Estimated by a model fitted to DFT

Crystal; Functional; Remark; Work of separation [J/m²]
cubic Fe₃O₄(100)/tetragonal Pb₂ZrTiO₆(110) [perovskite (100)] interface; ML-r2SCAN+rVV10; this method failed a lab check: work of separation; 2.15
cubic YPd₃(111)/cubic ScAl₃(100) interface; ML-r2SCAN+rVV10; -; 3.29
CrSi2-type NbGe₂(0001)/hexagonal perovskite Ba₅Nb₄O₁₅(0001) interface; ML-r2SCAN+rVV10; this method failed a lab check: work of separation; 0.82
Fm-3m Ag(100) on P63/mmc AuSn(10-11); ML-r2SCAN+rVV10; -; 1.71
orthorhombic IrGe(001)/loellingite FeAs₂(010) interface; ML-r2SCAN+rVV10; this method failed a lab check: work of separation; 1.92
P-3m1 Mg3Sb2(10-11) on P42/m La2Pd2O5(100); ML-r2SCAN+rVV10; -; 1.19
rock-salt NbN(100)/MAX-phase Ti₂GaN(0001) interface; ML-r2SCAN+rVV10; -; 4.02
cubic ScB₁₂(110)/tetragonal Hf₅Te₄(100) interface; ML-r2SCAN+rVV10; -; 1.48